Neural-network predictions for possibly hypothetical materials:

InKCs2Sb2 (Ibam, #72) | ML-r2SCAN+rVV10 shifted to the HSE06 gap | ideal solar conversion efficiency of a 0.5 micron thick PV cell without phonon-assisted absorption: 25 %